LiSrMgGaS4 (I-4), Ga migration by the interstitial mechanism, charge: 1, path: the easiest by ML-r2SCAN on a learned potential's paths → migration energy barrier 0.70 eV
Cu2O2Sr (I4_1/amd), interstitial copper (Cu_i) diffusion, ion charge: 1, path: the easiest by ML-r2SCAN on a learned potential's paths → migration energy barrier 0.04 eV
N4TiZr2 (Pbam), interstitial titanium (Ti_i) diffusion, ion charge: 3, path: the easiest by ML-r2SCAN on a learned potential's paths → migration energy barrier 1.53 eV
Na3TaS4 (I-43m), S migration by the interstitial mechanism, path: the easiest by ML-HSE06 on a learned potential's paths → migration energy barrier 0.49 eV
Ge3Si (I-42d), V_Si migration, ion charge: 3, path: the easiest by ML-r2SCAN on a learned potential's paths → migration energy barrier 0.98 eV
Ba2Mg2Bi2O (I4/mmm), Ba migration by the interstitial mechanism, charge: 2, path: the easiest by ML-r2SCAN+rVV10 on a learned potential's paths → migration energy barrier 0.96 eV
Sr3Bi2O6 (I4/mmm), O migration by the vacancy mechanism, charge: 2, path: the easiest by ML-r2SCAN on a learned potential's paths → migration energy barrier 0.55 eV
CoCu2Se3SiTe (Cm), V_Cu migration, ion charge: 1, path: the easiest by ML-HSE06 on a learned potential's paths → migration energy barrier 0.65 eV